amorphous Al₂₉.₂Hf₇.₃P₄O₄₁.₇N₁₇.₉; ML-r2SCAN+rVV10 (remark: a learned potential made the glass); ρ 4.58 g/cm³
amorphous Si₂₃.₄Mg₂₀.₈O₃₂.₄N₂₃.₅; ML-r2SCAN+rVV10 (remark: a learned potential made the glass); ρ 2.88 g/cm³
amorphous La49Zr28Se23 oxide; ML-r2SCAN+rVV10 (remark: a learned potential made the glass); ρ 5.65 g/cm³
amorphous Ge26La66Se8; ML-r2SCAN+rVV10 (remark: a learned potential made the glass); ρ 6.19 g/cm³
amorphous GaBSe (atomic ratio Ga:B:Se = 42:8:50); ML-r2SCAN+rVV10 (remark: a learned potential made the glass); ρ 4.73 g/cm³
amorphous GeSbSeS (atomic ratio Ge:Sb:Se:S = 8:57:24:11); ML-r2SCAN+rVV10 (remark: a learned potential made the glass); ρ 5.40 g/cm³
amorphous GeSiAsSe (atomic ratio Ge:Si:As:Se = 28:8:9:55); ML-r2SCAN+rVV10 (remark: a learned potential made the glass); ρ 4.26 g/cm³
amorphous Al₁₈.₆Zr₁₂Ti₅.₈O₆₃.₆; ML-r2SCAN+rVV10 (remark: a learned potential made the glass); ρ 4.19 g/cm³
amorphous Zr60Hf40 oxynitride with 8% N; ML-r2SCAN+rVV10 (remark: a learned potential made the glass); ρ 7.17 g/cm³
amorphous Fe55Zr32B13; ML-r²SCAN (remark: a learned potential made the glass); ρ 7.03 g/cm³
amorphous Ta₁₆.₉Si₉.₄Al₅O₆₈.₇; ML-r2SCAN+rVV10 (remark: a learned potential made the glass); ρ 5.35 g/cm³
amorphous Si₂₁.₆W₈.₈O₆₉.₆; ML-r2SCAN+rVV10 (remark: a learned potential made the glass); ρ 3.41 g/cm³
amorphous Ta43Co39Si18 oxide; ML-r2SCAN+rVV10 (remark: a learned potential made the glass); ρ 6.05 g/cm³
amorphous In89Al6Sn5 oxide; ML-r2SCAN+rVV10 (remark: a learned potential made the glass); ρ 6.70 g/cm³
amorphous Zr₁₄.₃Hf₁₁.₃Ti₇.₇O₆₆.₇; ML-r2SCAN+rVV10 (remark: a learned potential made the glass); ρ 6.56 g/cm³
amorphous Si₂₃.₃Al₁₂O₆₄.₇; ML-r2SCAN+rVV10 (remark: a learned potential made the glass); ρ 2.39 g/cm³